Machine-learning estimates, not calculations

Within ML-r2SCAN+rVV10, a full-Heusler Co2FeAl(111)/cubic V3Sn(111) stack is found to have a work of separation of 5.62 J/m². a cubic ZrC(100)/α-Al(110) stack was studied in ML-r2SCAN+rVV10, where its work of separation equals 2.4 J/m². a hexagonal TaB2(10-11)/cubic MgPd(111) stack was studied in ML-r2SCAN+rVV10, where its work of separation equals 2.68 J/m². Fm-3m Cu(110) on P63/mmc AuSn(10-10) was studied in ML-r2SCAN+rVV10, where its work of separation equals 2.23 J/m². Within ML-r2SCAN+rVV10, a hexagonal close-packed Os(0001)/orthorhombic perovskite BaTiO3(100) stack (remark: this method failed a lab check: work of separation) is found to have a work of separation of 2.18 J/m². a face-centered cubic Ag(100)/tetragonal Ta2B(211) stack was studied in ML-r2SCAN+rVV10, where its work of separation equals 2.66 J/m². a rhombohedral As(0001)/rhombohedral Ca2PI(0001) stack was studied in ML-r2SCAN+rVV10 (remark: this method failed a lab check: work of separation), where its work of separation equals 0.18 J/m². Within ML-r2SCAN+rVV10, I41/amd MoB(001) on I4/m Nb4N5(001) is found to have a work of separation of 3.65 J/m². a tetragonal WSi2(101)/hexagonal MoP(0001) stack was studied in ML-r2SCAN+rVV10, where its work of separation equals 4.8 J/m². a tetragonal NbPd3(001)/orthorhombic CaSnO3(010) stack was studied in ML-r2SCAN+rVV10 (remark: this method failed a lab check: work of separation), where its work of separation equals 3.82 J/m². Within ML-r2SCAN+rVV10, I41md TaP(103) on P63/mmc Ti(0001) is found to have a work of separation of 4.3 J/m². Fm-3m YP(100) on Pnnm Pd2B(010) was studied in ML-r2SCAN+rVV10, where its work of separation equals 1.81 J/m². a hexagonal TiSe(10-10)/cubic ScAl3(110) stack was studied in ML-r2SCAN+rVV10, where its work of separation equals 1.29 J/m². an ilmenite-type CaSnO3(10-14)/rhombohedral RbIO3(11-20) stack was studied in ML-r2SCAN+rVV10, where its work of separation equals 0.88 J/m². a film of Mo(110) on calcite-structured MgCO3(10−14) was studied in ML-r2SCAN+rVV10 (remark: this method failed a lab check: a work of adhesion's change between two substrates), where its work of separation equals 0.75 J/m². a hexagonal Ta2GaC(0001)/rhombohedral Bi(0001) stack was studied in ML-r2SCAN+rVV10, where its work of separation equals 1.58 J/m². Within ML-r2SCAN+rVV10, a cubic TiRu(110)/cubic Ca3SnO(110) stack (remark: this method failed a lab check: work of separation) is found to have a work of separation of 1.63 J/m². a hexagonal TaB2(0001)/cubic NiMnSb(100) stack was studied in ML-r2SCAN+rVV10, where its work of separation equals 3.96 J/m². an α-Al(111)/hexagonal CdSe(10-10) stack was studied in ML-r2SCAN+rVV10 (remark: this method failed a lab check: work of separation), where its work of separation equals 0.7 J/m². Within ML-r2SCAN+rVV10, a tetragonal Mo3B2(100)/zircon-type HfSiO4(100) stack (remark: this method failed a lab check: work of separation) is found to have a work of separation of 1.89 J/m². Within ML-r2SCAN+rVV10, Os(0001) on HfO2(−111) (baddeleyite structure) (remark: this method failed a lab check: a work of adhesion's change between two substrates) is found to have a work of separation of 1.51 J/m². R-3m PtTe(0001) on Pm-3n Mo3Si(100) was studied in ML-r2SCAN+rVV10, where its work of separation equals 2.27 J/m². a hexagonal V2AlC(0001)/monoclinic CaGa4O7(110) stack was studied in ML-r2SCAN+rVV10 (remark: this method failed a lab check: work of separation), where its work of separation equals 3.01 J/m². a hexagonal TaB2(10-11)/tetragonal KInTe2(110) stack was studied in ML-r2SCAN+rVV10 (remark: this method failed a lab check: work of separation), where its work of separation equals 1.06 J/m². Within ML-r2SCAN+rVV10, a C15 PrPt2(111)/fcc Cu(100) stack is found to have a work of separation of 2.88 J/m². Within ML-r2SCAN+rVV10, a film of CuAu(101) on TiO2(001) (anatase type) (remark: this method failed a lab check: a work of adhesion's change between two substrates) is found to have a work of separation of 0.87 J/m². Within ML-r2SCAN+rVV10, P-43m Cu3NbSe4(110) on Fd-3m Ge(110) is found to have a work of separation of 0.99 J/m². a film of Pd(001) on pseudobrookite-structured Ta3N5(011) was studied in ML-r2SCAN+rVV10 (remark: this method failed its lab check), where its work of separation equals 2.1 J/m². a film of Ir(111) on scheelite-structured LiYF4(112) was studied in ML-r2SCAN+rVV10 (remark: this method failed a lab check: a work of adhesion's change between two substrates), where its work of separation equals 0.54 J/m². Within ML-r2SCAN+rVV10, I-42m V3S(100) on Fm-3m HfN(100) is found to have a work of separation of 3.47 J/m². Within ML-r2SCAN+rVV10, a face-centered cubic Ag(110)/B2 NdHg(110) stack is found to have a work of separation of 1.85 J/m². Within ML-r2SCAN+rVV10, a tetragonal NbP(103)/tetragonal MgF2(100) stack (remark: this method failed a lab check: work of separation) is found to have a work of separation of 0.3 J/m².